These calculated values have been blurred a little, so none is exact

| Formula | System | Method | Remark | Result |
|---|---|---|---|---|
| ferroelectric orthorhombic HfO2 | first-neighbour pair formed by interstitial H and a single N atom replacing O | approximate HSE06 | the host may rearrange around N_O–H_i(+6); N_O–H_i(+6) may not be converged; the host may rearrange around N_O(+5); N_O(+5) may not be converged | binding energy for N_O(+5) + H_i(+1) → N_O–H_i(+6) -0.28 eV |
| Si-I | Bi_Si-O_i complex | approximate HSE06 | - | binding energy (positive if they attract) (between neutral defects) -0.27 eV |